Machine-learning estimates, not calculations

With estimated HSE06, we obtain for a Co interstitial defect next to a Fe interstitial defect (Co_i–Fe_i) in 4H-SiC in P6_3mc a binding energy (positive if they attract) (Fermi level at mid-gap) of 0 eV.

Calculations on substitutional Te next to a vanadium interstitial defect in diamond cubic Si in Fd-3m with ML-predicted HSE06 (remark: shallow levels aren't counted) yield a transition level below conduction band (+1/0) of 0.09 eV.

With ML-HSE06, we obtain for C on La's site next to Sn on La's site in hexagonal La2O3 in P-3m1 a binding energy (positive if they attract) (C_La(-5) + Sn_La(-1) → C_La–Sn_La(-6)) of 0.48 eV.

With ML-estimated HSE06, we obtain for Mg incorporated on the Hf sublattice next to the O self-interstitial (Mg_Hf–O_i) in HfO2 in Pca2_1 a binding energy (positive if they attract) (Fermi level at the conduction band's bottom) of -0.19 eV.

Calculations on Na incorporated on the Al sublattice next to a vanadium interstitial defect in alpha-Al2O3 with ML-predicted HSE06 (remark: shallow levels aren't counted) yield a transition level above valence band (+1/0) of 3.14 eV.

With ML-predicted HSE06, we obtain for La incorporated on the Si sublattice next to Sc incorporated on the Si sublattice (LaSi–ScSi) in hafnon (HfSiO4) a binding energy (positive if they attract) (between neutral defects) of 0.87 eV.

With ML-predicted r2SCAN, we obtain for In migration by the vacancy mechanism in Pt in Fm-3m (fcc, on Pt's site, paired with a vacancy of Pt) a migration barrier of 1.59 eV.

Calculations on N incorporated on the O sublattice next to a H interstitial defect (N_O–H_i) in rutile SnO2 with ML-HSE06 (remark: shallow levels aren't counted) yield a transition level below conduction band (+5/+1) of 2.39 eV.

With ML-predicted r2SCAN, we obtain for migration of the Ga_Ge–v_Ge pair in Ge in Fd-3m (diamond-cubic, singly positive) a migration barrier of 1.09 eV.

Calculations on Ni on Al's site next to interstitial Co in zinc-blende AlAs in F-43m with estimated HSE06 (remark: shallow levels aren't counted) yield a transition level above valence band (+1/0) of 0.22 eV.

With ML-HSE06, we obtain for C incorporated on the O sublattice next to Na incorporated on the Ga sublattice (CO–NaGa) in monoclinic Ga2O3 (remark: shallow levels aren't counted) a transition level above valence band (-1/-2) of 3.82 eV.

Calculations on Y on Ga's site next to interstitial Be in wurtzite GaN in P63mc with ML-predicted HSE06 yield a binding energy (positive if they attract) (between neutral defects) of 0.37 eV.

Calculations on Ca on Ti's site next to Cu on Sr's site in tetragonal SrTiO3 in I4/mcm with ML-estimated HSE06 (remark: shallow levels aren't counted) yield a transition level above valence band (0/-2) of 1.02 eV.

Calculations on a Be interstitial defect next to an O interstitial defect (Be_i–O_i) in diamond (C) with ML-predicted HSE06 yield a binding energy (positive if they attract) (Be_i(+1) + O_i(-2) → Be_i–O_i(-1)) of 4.11 eV.

Calculations on Mg incorporated on the Zr sublattice next to the O self-interstitial (Mg_Zr–O_i) in ordered Hf0.5Zr0.5O2 in Pc (compositionally ordered alloy) with estimated HSE06 yield a binding energy (positive if they attract) (Fermi level at mid-gap) of -0.12 eV.

With ML-estimated HSE06, we obtain for interstitial Cu next to interstitial F in α-quartz SiO2 in P3221 (remark: shallow levels aren't counted) a transition level above valence band (0/-2) of 6.74 eV.